At the ML-r²SCAN with HSE06 band edges level, NiGe on O-terminated diamond(111) (remark: this method failed a lab check) shows an n-type barrier height of 4.05 eV.